Neural-network predictions for known or invented materials (not simulated directly).

[ML-DFT-r2SCAN] RbTiTe2 (space group R-3m): volume = 32.5 Å³ per atom